Within ML-HSE06, Ca3Zn2Ge2 [C2/m] is found to have a predicted band gap of 0.00 eV.
Within ML-r2SCAN, monoclinic K$_{3}$Sr$_{2}$AmO$_{6}$ (potassium strontium americium oxide) [No. 12] is found to have a static permittivity of 11.7.
InBr3 [C2/m] was studied in ML-r2SCAN+U+rVV10, where its mean electron mass equals 0.48 electron masses.
Within ML-HSE06 + spin-orbit coupling, In0.125Ga0.875As0.8125Sb0.1875/In0.75Al0.25As0.9375P0.0625 on In0.625Al0.375As(001) (remark: this method failed a lab check) is found to have a hole barrier from the first layer into the second of 0.40 eV.
A dilute solid solution of zirconium in hexagonal platinum [No. 194] was studied in ML-r2SCAN, where its heat of solution from its element equals -4.24 eV.
rhombohedral Al$_{3}$PSe$_{6}$ [No. 166] was studied in ML-r2SCAN+rVV10, where its bulk modulus equals 27.2 GPa.
Within an ML model of a dielectric-dependent hybrid + spin-orbit coupling, a KNb$_{0.5}$Ta$_{0.5}$O$_{3}$/KSbO$_{3}$ heterostructure on a (001) LaAl$_{0.75}$Sc$_{0.25}$O$_{3}$ substrate (remark: this method failed a lab check) is found to have a hole barrier from the first layer into the second of 0.34 eV.
Within ML-r2SCAN+rVV10 with HSE06 band edges, rhombohedral Al$_{2}$O$_{3}$(01$\bar{1}$2)/PtF$_{4}$(100) is found to have a valence offset (film less substrate) of -0.36 eV.
SnSe monolayer in contact with Ni(100) was studied in ML-r2SCAN+rVV10 with HSE06 band edges (remark: this method failed a lab check), where its electron barrier equals 0.52 eV.
Within ML-r2SCAN, amorphous Sc39Ti37Ta24 oxide (remark: a learned potential made the glass) is found to have a formation energy of -3.03 eV/atom.
Within ML-r2SCAN+rVV10, hexagonal ScInSe$_{2}$ (scandium indium selenide) [No. 194] is found to have a hole mass of 0.259 m_e.
Within ML-r2SCAN+rVV10, orthorhombic TaMgW$_{2}$As$_{8}$ (tantalum magnesium tungsten arsenide) [No. 25] is found to have a plasma frequency of 2.35 eV.
Within ML-r2SCAN+rVV10, Nb$_{3}$Pt(100)/ZrS(001) (remark: this method failed a lab check) is found to have a work of separation of 2.33 J/m².
amorphous P93La7 oxide was studied in ML-r2SCAN+rVV10 (remark: a learned potential made the glass), where its formation energy equals -2.34 eV/atom.
Within ML-r2SCAN, monoclinic ScLa$_{3}$O$_{6}$ (scandium lanthanum oxide) [No. 5] (remark: without LO-TO splitting) is found to have a top optical phonon of 581 cm⁻¹.
Pt$_{3}$Sn(111) bonded to Ti-terminated CaTiO$_{3}$(010) was studied in ML-r2SCAN+rVV10 with HSE06 band edges, where its electron barrier equals 0.89 eV.